Estimates for ideal, clean interfaces

R-3m PtCoO2(0001) on R-3m BaNiF6(10-10) by surrogate r2SCAN+rVV10 (remark: this method failed a lab check: work of separation) → ideal work of separation (W_sep) 1.8 J/m^2
Hf5Ge3(10-10) (P6_3/mcm) on top of Al(110) (Fm-3m) by surrogate r2SCAN+rVV10 → ideal work of separation (W_sep) 3.3 J/m^2
MoSe2(0001) (P6_3/mmc) on top of TeO3(0001) (R-3c) by surrogate r2SCAN+rVV10 → ideal work of separation (W_sep) 0.6 J/m^2
Bi(0001) in contact with MgCO3(10−14) by surrogate r2SCAN+rVV10 (remark: this method failed a lab check: a work of adhesion's change between two substrates) → separation work 0.3 J/m^2
Si(111) (Fd-3m) on top of ScCl3(0001) (R-3) by surrogate r2SCAN+rVV10 → ideal work of separation (W_sep) 0.2 J/m^2
BaPd(010) (Cmcm) on top of TaN(10-10) (P-62m) by surrogate r2SCAN+rVV10 → ideal work of separation (W_sep) 2.3 J/m^2
TiSi2(010) (Fddd) on top of Li(100) (Im-3m) by surrogate r2SCAN+rVV10 → ideal work of separation (W_sep) 1.9 J/m^2
Sr3V2O8(01-12) (R-3m) on top of ZnAs(001) (Pbca) by surrogate r2SCAN+rVV10 → ideal work of separation (W_sep) 0.8 J/m^2
Au(110) (Fm-3m) on top of Cu6Sn5(100) (C2/c) by surrogate r2SCAN+rVV10 → ideal work of separation (W_sep) 2.3 J/m^2
MnO2(101) (P4_2/mnm) on top of BaI2(001) (Pnma) by surrogate r2SCAN+rVV10 → ideal work of separation (W_sep) 0.6 J/m^2
Pmmn Cu3Sn(001) on I4/mmm In(101) by surrogate r2SCAN+rVV10 → ideal work of separation (W_sep) 1.3 J/m^2
MgH2(110) (P4_2/mnm) on top of AgBr(110) (Fm-3m) by surrogate r2SCAN+rVV10 → ideal work of separation (W_sep) 0.6 J/m^2
P63/mmc Zr(0001) on R-3c Fe2O3(0001) by surrogate r2SCAN+rVV10 (remark: this method failed a lab check: work of separation) → ideal work of separation (W_sep) 3.6 J/m^2
R-3m LiPb(10-11) on P4/mbm YB4(001) by surrogate r2SCAN+rVV10 → ideal work of separation (W_sep) 3 J/m^2
ZrW2(111) (Fd-3m) on top of ZrMo2(111) (Fd-3m) by surrogate r2SCAN+rVV10 → ideal work of separation (W_sep) 6.7 J/m^2
ZrSi(001) (Cmcm) on top of CuS(0001) (P6_3/mmc) by surrogate r2SCAN+rVV10 → ideal work of separation (W_sep) 2.2 J/m^2